Estimated by a model fitted to DFT

ML-r²SCAN+rVV10 run on Pm-3m Cu3Au(111) on I4/mmm In(101) finished: work of separation = 1.84 J/m^2